At the ML-r2SCAN with hybrid band edges level, an InGaAs2 channel with a MgTiO3 dielectric (remark: a learned potential made the glass; this method failed a lab check) shows an electron barrier of 2.01 eV.
At the ML-r2SCAN+rVV10 with HSE06 band edges level, W (110) on a molybdite-type MoO3 (100) substrate shows an electron barrier of 0.35 eV.
At the ML-r2SCAN with HSE06 band edges level, boron at the silicon position in tetragonal Ga2SiS (space group #122) (growth conditions most conducive to defect formation) (remark: further charges may be stable) shows a formation energy with Fermi level in mid gap of 0.59 eV.
According to ML-DFT (r2SCAN), the orthorhombic Na3LaP2(010) surface (space group #72) (from the bulk band edges) has an ionization energy of 2.87 eV.
At the ML-r2SCAN with HSE06's shift level, Si0.72Al0.19B0.09O0.57N0.86 glass (remark: a learned potential made the glass; this method failed a lab check) shows a predicted Tauc gap of 4.96 eV.
According to ML-r2SCAN+rVV10, the orthorhombic Cs2Li2TeSe(101) surface (space group #21) has an ionization energy of 3.68 eV.
According to ML-hybrid DFT (HSE06), an oxygen self-interstitial in triclinic cesium tungstate (space group #2) (remark: further charges may be stable) has a transition level above valence band (0/-1) of 3.22 eV.
At the ML-r2SCAN+rVV10 level, amorphous Ge39As8Te53 (remark: a learned potential made the glass) shows a Young's modulus of 25.7 GPa.
At the ML-r2SCAN+U+rVV10 level, monoclinic Mg2Fe2Co3O11 (space group #15) shows a mean electron mass of 5.1 m_e.
At the ML-DFT (r2SCAN) level, a ScCu2Ga/diamond (111) Schottky contact shows an interface energy of 2.70 J/m².
According to ML-DFT (r2SCAN), a neutral missing magnesium atom in orthorhombic Rb2Mg5P4 (space group #63) (Mg-rich regime) has a defect formation energy of 3.48 eV.
According to ML-r2SCAN+rVV10, Rb2Cr2TiSe6 (space group C2/m) has an energy of formation of -1.20 eV/atom.
According to an ML model of the study of adsorption in HSE06 (starting from r2SCAN's structures), the tetragonal U3Fe4Ge7(116) surface (space group #139) has an adsorption energy of CO by HSE06 of -1.71 eV.
According to an ML model of a dielectric-dependent hybrid with spin–orbit coupling, SrTiO3/BaSnO3 on SrTiO3(001) (remark: this method failed a lab check) has an electron barrier from the first layer into the second of -0.58 eV.
At the ML-hybrid DFT (HSE06) level, a silver self-interstitial in tetragonal silver gallium sulfide (space group #122) (remark: further charges may be stable) shows a transition level above valence band (+1/0) of 2.26 eV.
At the ML-r2SCAN+rVV10 level, the NbN (100)/monolayer GeSe contact shows a unrelaxed work of separation of 1.57 J/m².